Approximate values from a learned model for real and hypothetical materials (not simulated directly):

With ML-r²SCAN+rVV10, we obtain for YB₄(100) with a Tl₂BeF₄(001) overlayer (remark: this method failed a lab check) a work per unit area to separate the interface into two free surfaces of 1.5 J/m^2.

Calculations on BaFe₂N₂ (#72) with ML-r2SCAN meta-GGA yield a direction-averaged coefficient of linear thermal expansion (CLTE) at 300 K of 10 ppm/°C.

Calculations on a neutral Cu monovacancy (VCu) in stannite Cu₂BeSnS₄ (Cu-rich) with ML-r2SCAN meta-GGA yield a ΔEf of 0.6 eV.

With ML-r2SCAN meta-GGA, we obtain for Ir and Zn on each other's sites in Nb2Ir4Zn3 (C2/m) (charge: 0) an E_f (close antisite pair) of 0.4 eV.

Calculations on O-site N (NO) in tin(IV) selenite (Sn(SeO₃)₂) (#14) with ML-HSE06 hybrid DFT (remark: further charges may be stable) yield an acceptor level (0/-) above Ev of 2.3 eV.

With ML-r²SCAN+rVV10, we obtain for Cr₅B₃(001) with a ThN(111) overlayer (remark: this method failed a lab check) a work per unit area to separate the interface into two free surfaces of 4.4 J/m^2.

Calculations on La3BiSb2 (Pmmn) with ML-r²SCAN+rVV10 yield a B0 of 55 GPa.

With ML-r2SCAN meta-GGA, we obtain for YTi₃Sb₂ (#26) an enthalpy of formation of -0.7 eV atom⁻¹.